# Predictions of a model fitted to DFT for materials that may not exist (not simulated directly)

tetragonal SrRhSn3 (space group I4mm) by ML-PBEsol+SOC -> resistivity at 300 K 27 μΩ cm